Within ML-r2SCAN, orthorhombic Rh4Mn4TmTb3 [Pmmn, no. 59] is found to have a resistivity times mean free path along best axis of 23.2 ×10⁻¹⁶ Ω m².
tetragonal Au4CaAs2 [P42/mnm, no. 136] was studied in ML-r2SCAN, where its resistivity times mean free path along best axis equals 21.2 ×10⁻¹⁶ Ω m².
Within ML-r2SCAN, tetragonal CuPd6Au [P4/mmm, no. 123] is found to have a resistivity times mean free path along best axis of 7.1 ×10⁻¹⁶ Ω m².
rhombohedral Ga8In6Ca [R-3, no. 148] was studied in ML-r2SCAN, where its resistivity times mean free path along best axis equals 13.1 ×10⁻¹⁶ Ω m².